Surrogate-model predictions

ML-estimated r2SCAN+rVV10 predicts that LaS(100) (Fm-3m) grown on MoGe2(001) (Pnma) has a work per unit area to separate the interface into two free surfaces of 1.8 J/m2.

ML-estimated r2SCAN+rVV10 predicts that TiTe2(0001) (P-3m1) grown on VTc(111) (Pm-3m) has a work per unit area to separate the interface into two free surfaces of 1.9 J/m2.

ML-estimated r2SCAN+rVV10 predicts that Ba5Nb4O15(0001) (P-3m1) grown on AgAlS2(103) (I-42d) has a work per unit area to separate the interface into two free surfaces of 0.6 J/m2.

ML-estimated r2SCAN+rVV10 predicts that Cmce Ba2PdF6(100) on P4/nmm TmOI(001) has a work per unit area to separate the interface into two free surfaces of 0.2 J/m2.

ML-estimated r2SCAN+rVV10 gives Pd3B(010) (Pnma) grown on LaMg(111) (Pm-3m) a work per unit area to separate the interface into two free surfaces of 3.6 J/m2.

ML-estimated r2SCAN+rVV10 gives TiW(100) (Fd-3m) [bcc (100)] grown on ZnTe(100) (F-43m) (remark: this method failed a lab check: work of separation) a work per unit area to separate the interface into two free surfaces of 2.2 J/m2.

ML-estimated r2SCAN+rVV10 predicts that P-3m1 PtTe2(0001) on P6422 TaSi2(10-11) has a work per unit area to separate the interface into two free surfaces of 1.2 J/m2.

ML-estimated r2SCAN+rVV10 predicts that MgCu2(111) (Fd-3m) grown on KErTe2(10-14) (R-3m) (remark: this method failed a lab check: work of separation) has a work per unit area to separate the interface into two free surfaces of 1.2 J/m2.